Values estimated by a neural network for real and hypothetical materials (not simulated directly).

β-AlInxGa1−xO3 (x = 0.5)/β-Al0.25In0.5Ga1.25O3, coherently strained to (001)-oriented β-Ga2O3 | an ML model of a dielectric-dependent hybrid with spin–orbit coupling (remark: this method failed a lab check) | electron barrier from the first layer into the second -0.31 eV
MgSbTe glass (atomic ratio Mg:Sb:Te = 15:23:62) | ML-r2SCAN+rVV10 (remark: a learned potential made the glass) | density 5.44 g/cm³
Al28Ta9.7Ba2.8O39.8N19.6 glass | ML-DFT (r2SCAN) (remark: a learned potential made the glass) | estimated gap with tail states 2.85 eV
Nb18.3La10.9Si2.9O67.9 glass | ML-r2SCAN+rVV10 (remark: a learned potential made the glass) | Young's modulus 73 GPa